Estimated by a model fitted to DFT

monoclinic HfO2 (P21/c), Be on Hf's site next to interstitial vanadium (V, which isn't a vacancy) | surrogate HSE06 hybrid DFT | binding energy for (Be_{Hf}–vanadium_{i})′′′ from Be_{Hf}′′ + vanadium_{i}′ (positive = bound): 0.59 eV
SiC (silicon carbide) (P6_3mc), migration of the Ta interstitial, 4H, +2 charge state | ML-predicted r2SCAN meta-GGA | migration barrier: 2.3 eV
ZrO2 (P42/nmc), W migration by the interstitial mechanism, tetragonal, charge +1 | surrogate r2SCAN meta-GGA | migration barrier: 1.98 eV
wurtzite gallium nitride, Cl-Hf pair (Cl_{N}–Hf_{Ga}) | surrogate HSE06 hybrid DFT | binding energy for (Cl_{N}–Hf_{Ga})^{•} from Cl_{N}^{×} + Hf_{Ga}^{•} (positive = bound): 0.17 eV
theta-alumina, K-Sc pair (K_{Al}–Sc_{Al}) | ML-estimated HSE06 hybrid DFT (remark: shallow levels aren't counted) | trap level Et − Ev (−/0): 1.75 eV